Surrogate-model predictions

Pnma SrGd2O4(100) on R-3m RbLuO2(0001) / estimated r2SCAN+rVV10 / interface separation energy: 1.2 J/m²
monoclinic HfZrO₄(001) [ferroelectric hafnia (100)]/B(011̄2) stack / estimated r2SCAN+rVV10 / interface separation energy: 2.98 J/m²
Al(110)/Mo₅Ge₃(110) stack / estimated r2SCAN+rVV10 / interface separation energy: 3.07 J/m²
monoclinic BiVO₄(010)/BaSe(100) stack / estimated r2SCAN+rVV10 / interface separation energy: 0.56 J/m²